1. Hf3TeC2O2 in C2/m: ML-DFT-r2SCAN ρ(300 K) 36.2 uOhm cm
2. TaSi2N4 in R3m: ML-DFT-r2SCAN ρ(300 K) 44.6 uOhm cm
3. Li2TlPt3Au2 in P63/mmc: ML-PBEsol+SOC ρ(300 K) 15.1 uOhm cm
4. Y5MnPdPt4 in C2/c: ML-DFT-r2SCAN ρ(300 K) 60 uOhm cm
5. K3NdAs in P4/nmm: ML-DFT-r2SCAN ρ(300 K) 19.9 uOhm cm
6. ZrHfO2 in P63/mmc: ML-DFT-r2SCAN ρ(300 K) 36.4 uOhm cm
7. Sr5Mg16Ga7Rh6 in R3m: ML-DFT-r2SCAN ρ(300 K) 58 uOhm cm
8. TlY4S3 in P63/mmc: ML-PBEsol+SOC ρ(300 K) 54 uOhm cm
9. Mn3Pd5 in Cmmm: ML-DFT-r2SCAN ρ(300 K) 10.2 uOhm cm
10. Na2Ir3H in I-4m2: ML-DFT-r2SCAN ρ(300 K) 15.1 uOhm cm
11. Sr5Nb2O9 in I4/mmm: ML-DFT-PBEsol ρ(300 K) 33.1 uOhm cm
12. Ta3Pd2 in I4/mmm: ML-DFT-r2SCAN ρ(300 K) 17.4 uOhm cm